Surrogate-model predictions

ML-predicted HSE06 gives a defect pair of a Cr interstitial and Zn incorporated on the Ge sublattice in rutile GeO₂ (remark: shallow levels aren't counted) a transition level below conduction band (+1/0) of 1.47 eV.

ML-estimated HSE06 predicts that a defect pair of a N interstitial and a vacancy on the S sublattice in sphalerite (ZnS) (remark: shallow levels aren't counted) has a transition level below conduction band (+2/+1) of 3.16 eV.

surrogate HSE06 gives a defect pair of an O interstitial and a Fe interstitial in 4H-SiC [P6₃mc, #186] (remark: shallow levels aren't counted) a transition level below conduction band (+1/0) of 1.15 eV.

ML-HSE06 gives a defect pair of Sr incorporated on the Hf sublattice and B incorporated on the Hf sublattice in polar orthorhombic HfO₂ [Pca2₁, #29] (remark: shallow levels aren't counted) a transition level below conduction band (-1/-3) of 4.16 eV.

ML-predicted HSE06 predicts that a defect pair of Ge incorporated on the Ga sublattice and As incorporated on the Ga sublattice in β-Ga₂O₃ (remark: shallow levels aren't counted) has a transition level below conduction band (+3/+1) of 1.64 eV.

ML-estimated HSE06 gives a defect pair of a C interstitial and substitutional Ga in diamond-cubic Ge (remark: shallow levels aren't counted) a transition level below conduction band (0/-1) of 0.26 eV.

estimated HSE06 predicts that interstitial C next to interstitial Cr in C [Fd-3m] (remark: shallow levels aren't counted) has a transition level below conduction band (+1/0) of 2.66 eV.

surrogate HSE06 gives a defect pair of Ti incorporated on the W sublattice and Mg incorporated on the W sublattice in 2H-WSe₂ (remark: shallow levels aren't counted) a transition level below conduction band (-1/-2) of 0.65 eV.

ML-HSE06 predicts that a defect pair of a vacancy on the Si sublattice and N incorporated on the O sublattice in α-quartz SiO₂ (remark: shallow levels aren't counted) has a transition level below conduction band (+1/0) of 4.93 eV.

ML-HSE06 gives a defect pair of Sn incorporated on the Ti sublattice and Mo incorporated on the Ti sublattice in rutile TiO₂ (remark: shallow levels aren't counted) a transition level below conduction band (+1/0) of 0.49 eV.

estimated HSE06 gives a vacancy of O next to interstitial Mn in rutile SnO2 [P42/mnm] (remark: shallow levels aren't counted) a transition level below conduction band (+6/+5) of 2.82 eV.

ML-estimated HSE06 gives a defect pair of a vacancy on the Zr sublattice and Fe incorporated on the Zr sublattice in monoclinic ZrO₂ [P2₁/c, #14] (remark: shallow levels aren't counted) a transition level below conduction band (-3/-5) of 2.89 eV.

ML-HSE06 gives a defect pair of C incorporated on the Ga sublattice and B incorporated on the Ga sublattice in zinc-blende GaAs [F-43m, #216] (remark: shallow levels aren't counted) a transition level below conduction band (0/-1) of 0.09 eV.

surrogate HSE06 predicts that a defect pair of P incorporated on the Ge sublattice and antisite Ge on the Si sublattice in zinc-blende SiGe (compositionally ordered alloy) (remark: shallow levels aren't counted) has a transition level below conduction band (0/-1) of 0.07 eV.